Output of a DFT surrogate for real and hypothetical materials:

[ML-r2SCAN] Suzuki-type Na₆MgBr₈: predicted smallest direct gap = 4.98 eV
[ML-HSE06] tetragonal As2 Co1 Ga1 O8 in I4̄, No. 82: predicted smallest direct gap = 2.98 eV
[ML-HSE06] rhombohedral Cr3 O24 P4 Ta2 Tl3 in R3̄, No. 148: predicted smallest direct gap = 3.02 eV
[ML-r²SCANh] monoclinic Hg4 O1 Sb2 in C2/m, No. 12: predicted smallest direct gap = 0.61 eV